Compound	Symmetry	System	Method	Result
ScNbZn4	F-43m	-	ML-r2SCAN	atomisation energy per atom including spin-orbit effects 3.0 eV per atom
GeTe(100) [Fm-3m] on top of CsPbCl3(100) [Pm-3m]	-	-	ML-r²SCAN+rVV10 with HSE06 band edges	conduction band offset E_c(film) − E_c(substrate) -0.5 eV
YSn6Cu6	Immm	-	ML-r2SCAN	spin polarisation P(E_F) 1 %
Ba2Sr4P3F3	R-3m	-	ML-HSEsol	estimated minimum vertical gap between the valence and conduction bands 2.0 eV
YLu3N4	P2/c	300 K	ML-r2SCAN	90% thermal conductivity accumulation frequency 201 cm⁻¹
BaSrTi2O6(100) [I4mm] [perovskite (110)]/MoSe2(0001) [P6_3/mmc] junction	-	-	ML-r²SCAN+rVV10	interface dipole Δ 0.0 eV
Mg3SI3Ti4	P1	-	ML-r²SCAN+U+rVV10 shifted to the HSE06 gap	direct absorption edge (α = 10 μm⁻¹) 1.2 eV
Nb2WGe	P4/mmm	-	ML-r2SCAN	ε″ (interband, 3 eV) 21